Neural-network predictions for real and hypothetical materials (not first-principles results):

CuMn2InO4 (P-3m1)
functional: ML-r2SCAN+U
shear modulus of elasticity: 35 GPa

NbFeRa2O6 (Fm-3m)
functional: ML-r²SCAN
conduction-band effective mass: 3 m₀

HfTi4Te10 (P-3m1), Te migration by the vacancy mechanism, path: the easiest
functional: ML-r2SCAN+rVV10 on a learned potential's paths
migration energy barrier: 1.3 eV

LaScO3/BiYO3, (001) orientation, at the in-plane lattice constant of LaInO3
functional: an ML model of a dielectric-dependent hybrid + SOC
remark: this method failed a lab check
conduction band offset of BiYO3 with respect to LaScO3: -1.5 eV

ErMg3Ni8 (R3m), (11-20) surface
functional: ML-GGA-PBEsol
specific surface energy: 2.0 J/m^2

K3Rb3Zr2Cl14 (R-3m)
functional: ML-r2SCAN+rVV10
K_0: 17 GPa

LiYbBiS3 (C2/m), (131) surface
functional: ML-r²SCAN
specific surface energy: 0.4 J/m^2

Pb(001) on TaN-terminated TaN(0001) (ε-TaN type)
functional: ML-r2SCAN+rVV10
remark: this method failed a lab check
interfacial work of separation: 1.1 J/m^2

C7H11N3O5 (P2_1)
functional: ML-r2SCAN+rVV10
enthalpy of formation: -0.5 eV per atom

amorphous 58.2ZnO·26.6In2O3·15.2SnO2
functional: ML-r2SCAN+rVV10
remark: a learned potential made the glass
density: 6.4 g/cm³

β-Ga2O3/β-Ga0.5Al1.5O3, (001) orientation, at the in-plane lattice constant of β-Al0.5In0.25Ga1.25O3
functional: an ML model of a dielectric-dependent hybrid + SOC
remark: this method failed a lab check
valence band offset of β-Ga2O3 with respect to β-Al1.5Ga0.5O3: 0.3 eV

ZrNiGa3 (I4mm)
functional: ML-r²SCAN
predicted band-gap energy: 0.0 eV

PtTe(0001) [R-3m]/HfZrO4(001) [P-1] [baddeleyite (001)] stack
functional: ML-r2SCAN+rVV10 with HSE06 band edges
remark: this method failed a lab check
Φ_Bn: 2.2 eV

Ca4AuSb3 (I-42d)
functional: ML-r²SCAN
enthalpy of formation: -1.1 eV per atom

Ge3P4 (P31c), Ge vacancy
functional: ML-r2SCAN with HSE06 band edges
remark: further charges may be stable
(0/1−) charge transition level above the VBM: 0.8 eV

In2AgPS2 (I-4m2), (001) surface plane
functional: ML-BEEF-vdW, on RPBE's structures
adsorption energy ΔE_H calculated with the BEEF-vdW functional: 1.4 eV